A machine-learned model estimated all of the following values to approximate the stated functional; they are not calculations or measurements. Some random noise has been added.

With the estimated HSE06 functional, the association energy (> 0 is attractive) for neutral pair from neutral constituents for the Ni–Ni complex (Ni(Ge)–Ni(Si)) in zinc blende Si0.5Ge0.5 (chemically ordered alloy) works out to 0.0 eV.
Applied to interstitial sulfur at the silicon(111) face beneath a layer of cadmium (hcp) (remark: an idealized interface), estimated r²SCAN gives the segregation energy (final minus initial energy as the dopant leaves the semiconductor interior for the best interface site) as about -3.3 eV.
At the estimated r²SCAN level, the best-site segregation energy for zinc on a host lattice site at an interface site in the platinum ditelluride/silicon(110) stack (remark: an idealized interface) is -1.8 eV.
When the lead(111)/zirconia(1̄11) (baddeleyite type) interface after the addition of 7.5 sulfur atoms per square nanometre (remark: this method failed a lab check: a work of adhesion's change between two substrates) is treated with estimated r2SCAN+rVV10, the relaxed adhesion energy (work per area to split the interface, minimized over which surface keeps the impurity) is about 0.5 J m⁻².
Next is As on O's site next to interstitial Co in bixbyite In2O3 (Ia-3), where estimated HSE06 puts the binding energy of the complex (energy cost of separating the pair) for neutral pair from neutral constituents at 2.4 eV.
Entry for the Mn-Sc pair (Mn(Ge)–Sc(i)) in zinc-blende SiGe (chemically ordered alloy): estimated HSE06 binding energy (positive if they attract) (between neutral defects) = about 2.4 eV.
The estimated r²SCAN segregation energy (negative when the best interface site is more stable than a site inside the semiconductor) for nitrogen on a host lattice site at the interface that silicon(111) forms with YGe (remark: an idealized interface) is about -3.3 eV.
Checked the estimated HSE06 pair binding energy for neutral defects (positive means attraction) for Fe on B's site next to W on B's site in h-BN (P63/mmc) and got 2.18 eV.
Estimated interfacial work of separation for molybdenum(110) in contact with rock salt-structured potassium chloride (001) across an interface containing aluminum at a coverage of 0.82 ML (remark: not checked against measurements) (estimated r²SCAN): 0.02 J m⁻².
Density functional theory with estimated r2SCAN+rVV10 puts the interfacial work of separation (both surfaces relaxed, impurity retained by the one that binds it more strongly) for the interface between tin(100) and wurtzite-structured gallium nitride (101̄0) containing fluorine at a coverage of 1.17 ML (remark: this method failed its lab check) at about 1.7 J m⁻².
The E_b for neutral defects (energy cost of separating the pair) that estimated HSE06 assigns to a Fe_Si-Cd_Si pair in zinc-blende SiGe (F-43m, alloy in an ordered configuration) is about 0.52 eV.
The estimated HSE06 data give the binding energy of the complex for neutral defects (positive means attraction) for the Pd–As complex (Pd_i–As_N) in aluminum nitride (AlN) as 1.3 eV.
